Machine-learning estimates for materials that may not exist:

With ML-r2SCAN+U and HSE06, we obtain for C4H17MnN3O10S [P-1] a static permittivity of 5.17.
Calculations on Ra2CrVO6 [P2_1/c] with ML-r2SCAN+U and HSE06 yield a static permittivity of 31.9.
With ML-r2SCAN and r2SCAN+rVV10, we obtain for Bi2FeTe4 [R-3m] a static permittivity of 62.5.
With ML-r2SCAN+rVV10, we obtain for BeZn4Ga2SnTe8 [I-42m] a static permittivity of 13.5.
Calculations on MnZr(BO3)2 [R-3] with ML-r2SCAN+U and HSE06 yield a static permittivity of 13.3.
With ML-HSE06+D3, we obtain for SnSe [F-43m] a static permittivity of 16.3.
Calculations on Ta2SO7 [Pmn2_1] with ML-r2SCAN+D4 yield a static permittivity of 27.5.
Calculations on PdSnSe3 [C2/m] with ML-r2SCAN and r2SCAN+rVV10 yield a static permittivity of 11.0.
With ML-r2SCAN+rVV10 and HSE06, we obtain for CsScSiSe4 [P212121] a static permittivity of 9.0.
Calculations on Ni2OsPtO6 [R-3] with ML-r2SCAN+U and HSE06 yield a static permittivity of 15.1.
Calculations on Sr2GeO4 [Pnma] with ML-r²SCAN yield a static permittivity of 8.2.
With ML-r2SCAN and r2SCAN+rVV10, we obtain for CaSrAgSb [F-43m] a static permittivity of 42.7.